Compound & Symmetry & Method & Result \\
\hline
orthorhombic MgNbIn6Ag2Te10 & Cmmm, No. 65 & ML-hybrid DFT (HSE06) & predicted band gap with spin-orbit coupling 0.0 eV \\
CaSbSe2F & P4/nmm & ML-r²SCAN+rVV10 & daylight through a 10 nm film 42 % \\
orthorhombic Pu4ZnFe & Pnma, No. 62 & ML-DFT (r2SCAN) & interband ε2 (1 eV) 54 \\
tetragonal Ag2MgZrS4 & I-4m2, No. 119 & ML-DFT (r2SCAN) & distance to the next valence band 0.08 eV \\